Predictions of a model fitted to DFT for known or invented materials (not simulated directly).

Na$_{3}$CoPdPt$_{4}$ intermetallic (space group Pbcm) / ML-r2SCAN / electrical resistivity at 300 K 18.3 μΩ·cm
CsTi$_{3}$PbBi$_{3}$ intermetallic (space group R-3m) / ML-PBEsol / electrical resistivity at 300 K 107 μΩ·cm
niobium arsenide (Nb$_{5}$As$_{3}$) (space group Pnma) / ML-r2SCAN / electrical resistivity at 300 K 132 μΩ·cm
zirconium niobium arsenide (Zr$_{4}$NbAs$_{5}$) (space group I4/mmm) / ML-r2SCAN / electrical resistivity at 300 K 48 μΩ·cm
Ca$_{7}$LaPt$_{7}$Rh intermetallic (space group P1) / ML-r2SCAN / electrical resistivity at 300 K 23.5 μΩ·cm
Ag3In4Bi4 (space group Immm) / ML-PBEsol / electrical resistivity at 300 K 43.3 μΩ·cm
Hf$_{7}$Zr$_{6}$TiP$_{8}$N$_{6}$ (space group R-3m) / ML-PBEsol / electrical resistivity at 300 K 39.7 μΩ·cm
CaZn$_{2}$In$_{3}$Sn$_{9}$ intermetallic (space group I-4m2) / ML-PBEsol / electrical resistivity at 300 K 60 μΩ·cm
Cr$_{3}$CoPd$_{12}$ intermetallic (space group P4/mmm) / ML-r2SCAN / electrical resistivity at 300 K 30.6 μΩ·cm
hafnium tantalum vanadium carbide (HfTa$_{9}$V$_{2}$C$_{6}$) (space group P31m) / ML-r2SCAN / electrical resistivity at 300 K 33.6 μΩ·cm
ZnNi$_{2}$ intermetallic (space group Fd-3m) / ML-r2SCAN / electrical resistivity at 300 K 8.0 μΩ·cm
cerium zirconium nitride (Ce$_{3}$ZrN$_{2}$) (space group C2/m) / ML-r2SCAN / electrical resistivity at 300 K 97 μΩ·cm
LaTiGe (space group Pnma) / ML-r2SCAN / electrical resistivity at 300 K 179 μΩ·cm
Sc5CuIn4 (space group P4/mmm) / ML-r2SCAN / electrical resistivity at 300 K 31.3 μΩ·cm
Ta$_{12}$FeW$_{3}$ intermetallic (space group P-1) / ML-r2SCAN / electrical resistivity at 300 K 31.8 μΩ·cm
CaAl9Zn26Pt2 (space group Pmmm) / ML-r2SCAN / electrical resistivity at 300 K 19.5 μΩ·cm
YPt intermetallic (space group Pnma) / ML-r2SCAN / electrical resistivity at 300 K 22.7 μΩ·cm
LaCuAl intermetallic (space group P-62m) / ML-r2SCAN / electrical resistivity at 300 K 77 μΩ·cm
zirconium copper sulfide (Zr$_{3}$CuS) (space group Cmcm) / ML-r2SCAN / electrical resistivity at 300 K 89 μΩ·cm
HoYRu$_{4}$ intermetallic (space group P6/mmm) / ML-r2SCAN / electrical resistivity at 300 K 62 μΩ·cm
Fe5Si3 (space group Im-3m) / ML-PBEsol / electrical resistivity at 300 K 48 μΩ·cm
DyHf$_{2}$ intermetallic (space group P6$_{3}$/mmc) / ML-PBEsol / electrical resistivity at 300 K 91 μΩ·cm
CeTe$_{2}$Sc (space group Cmcm) / ML-r2SCAN / electrical resistivity at 300 K 80 μΩ·cm
Ti$_{12}$Sn$_{3}$Bi intermetallic (space group Pmmm) / ML-PBEsol / electrical resistivity at 300 K 103 μΩ·cm